Throughout this document, values are a machine-learned model's estimates of what the named functional would produce, not calculations or measurements. Some random noise has been added.

For the association energy for neutral pair from neutral constituents (energy cost of separating the pair) of O on As's site next to interstitial Na in cubic BAs (F-43m), ML-predicted DFT-HSE06 yields 3.09 eV.
ML-predicted DFT-HSE06 predicts the binding energy for neutral defects (positive = bound) for a Cr_Ga-W_i pair in wurtzite GaN to be 2.2 eV.
For B on Hf's site next to Fe on Si's site in HfSiO4 (I41/amd), the complex binding energy (positive = bound) for neutral defects expected from ML-predicted DFT-HSE06 is 1.83 eV.
ML-predicted DFT-HSE06 predicts the binding energy (positive if they attract) (between neutral defects) for the hafnium-vacancy pair (Hf(i)–V(Ce)) in fluorite CeO2 to be 8.94 eV.
The ML-predicted DFT-HSE06 functional places the binding energy (neutral defects, isolated defects minus complex) for a defect pair of an Au interstitial defect and a Cu dopant on a B site in c-boron nitride at 2.8 eV.
Within ML-predicted DFT-HSE06, the pairing energy for neutral defects (energy released on pairing) for the Li$_{Ga}$-Cu$_{i}$ associate in beta-Ga$_{2}$O$_{3}$ (C2/m) comes to 4.4 eV.
In the ML-predicted DFT-HSE06 description of Te on O's site next to interstitial Pd in hexagonal La2O3 (P-3m1), the binding energy (positive if they attract) (between neutral defects) is 0.21 eV.
The value we adopt for the ML-predicted DFT-HSE06 complex binding energy for neutral defects (energy cost of separating the pair) of Al on Ti's site next to Sb on Ti's site in rutile TiO2 (P42/mnm) is 3.5 eV.
Checked the ML-predicted DFT-HSE06 binding energy of the complex (positive = bound) for neutral defects for the vacancy-Cu pair (Va_O–Cuᵢ) in quartz-type GeO₂ and got 1.8 eV.
Applied to the (P(Sn)–Hf(i)) defect complex in α-SnO (P4/nmm), ML-predicted DFT-HSE06 gives the association energy (positive = bound) for neutral defects as about 1.9 eV.
In the ML-predicted DFT-HSE06 description of a Hf-for-Ga substitution next to an interstitial Pd atom in alpha-gallium nitride, the pairing energy (neutral defects, positive means attraction) is 1.1 eV.
Here the binding energy (positive if they attract) (between neutral defects) for the Be–Sc complex (Be(Ca)–Sc(Ca)) in cubic calcium fluoride is given by ML-predicted DFT-HSE06 as about 1.41 eV.
Turning to the Auᵢ–Hᵢ complex in monoclinic HfO₂ (P2₁/c), the ML-predicted DFT-HSE06 binding energy of the complex (positive if bound) for neutral defects amounts to 3.1 eV.
With exchange and correlation described by ML-predicted DFT-HSE06, the binding energy (energy cost of separating the pair) for neutral defects for Br on O's site next to interstitial Mn in alpha-quartz GeO2 (P3121) is -0.27 eV.
Property: E_bind for neutral pair from neutral constituents (isolated defects minus complex); system: the Ti_i–Ru_i complex in zircon-type ZrSiO4; ML-predicted DFT-HSE06 value: about 0.81 eV.
